Machine-learning estimates, not calculations

When Pm-3m Ni3Si(110) on Pm-3m LaZn(100) is calculated with ML-r²SCAN+rVV10, the work of separation is 3.77 J/m².

We ran ML-r²SCAN+rVV10 on Fm-3m Co2FeGa(100) on Im-3m Cr(110) and found that its work of separation is 4.02 J/m².

We ran ML-r²SCAN+rVV10 on P-3m1 MgI2(0001) on Ibam Ba2ZnSb2(010) and found that its work of separation is 0.27 J/m².

When the NdB6 (111) [Pm-3m]/ZnSe (110) [F-43m] interface is calculated with ML-r²SCAN+rVV10 (remark: this method failed a lab check: work of separation), the work of separation is 0.59 J/m².

When the Ni3Si (100) [Pm-3m]/Nb2Se3 (10-1) [P21/m] interface is calculated with ML-r²SCAN+rVV10, the work of separation is 2.11 J/m².

We ran ML-r²SCAN+rVV10 on Fm-3m Ir2P(110) on Cmmm BiTi8O7(010) and found that its work of separation is 2.82 J/m².

We ran ML-r²SCAN+rVV10 on the Ag2SiS3 (001) [P21/c]/AgLaOS (001) [P4/nmm] interface and found that its work of separation is 1.14 J/m².

When R-3m PtTe(0001) on R-3m CsICl2(12-32) is calculated with ML-r²SCAN+rVV10 (remark: this method failed a lab check: work of separation), the work of separation is 0.21 J/m².

When the Lu (10-10) [P63/mmc]/Ti (10-11) [P63/mmc] interface is calculated with ML-r²SCAN+rVV10, the work of separation is 3.29 J/m².

When R-3c Ni3C(01-12) on Cmcm CaTi2O4(010) is calculated with ML-r²SCAN+rVV10, the work of separation is 2.6 J/m².

We ran ML-r²SCAN+rVV10 on the corundum-structured Al2O3 (0001)/AgMg (110) interface (remark: this method failed a lab check: a work of adhesion's change between two substrates) and found that its work of separation is 1.12 J/m².

When the ZrSi (111) [Cmcm]/RbHoO2 (10-14) [R-3m] interface is calculated with ML-r²SCAN+rVV10 (remark: this method failed a lab check: work of separation), the work of separation is 0.9 J/m².

We ran ML-r²SCAN+rVV10 on the CaPtO3 (010) [Cmcm]/ZrO2 (111) [Fm-3m] interface and found that its work of separation is 1.35 J/m².

We ran ML-r²SCAN+rVV10 on the YSi2 (11-20) [P6/mmm]/La2O2S (0001) [P-3m1] interface (remark: this method failed a lab check: work of separation) and found that its work of separation is 1.35 J/m².

When the MnPd (001) [P4/mmm]/GeTe (100) [Fm-3m] interface is calculated with ML-r²SCAN+rVV10 (remark: this method failed a lab check: work of separation), the work of separation is 2.42 J/m².

When Fm-3m Th(110) on P212121 GeF2(101) is calculated with ML-r²SCAN+rVV10 (remark: this method failed a lab check: work of separation), the work of separation is 3.17 J/m².